1. MnNY (space group P42/mmc): ML-r²SCAN specific heat at constant volume at 298 K 0.400 J/(g K)
2. Ba7Ir2O12Sr (space group R32): ML-r²SCAN specific heat at constant volume at 298 K 0.293 J/(g K)
3. Al4AsP3 (space group Amm2): ML-r²SCAN+rVV10 specific heat at constant volume at 298 K 0.600 J/(g K)
4. AlPS3Te (space group P1): ML-r²SCAN specific heat at constant volume at 298 K 0.457 J/(g K)
5. AlAs3Zn3 (space group C2221): ML-r²SCAN+rVV10 specific heat at constant volume at 298 K 0.360 J/(g K)
6. Ca2Sc4Si3 (space group P-3m1): ML-r²SCAN specific heat at constant volume at 298 K 0.602 J/(g K)
7. AgCdO4V (space group Cmcm): ML-r²SCAN specific heat at constant volume at 298 K 0.414 J/(g K)
8. Cl8O14Ru2Sr6V5 (space group P21): ML-r²SCAN+U specific heat at constant volume at 298 K 0.487 J/(g K)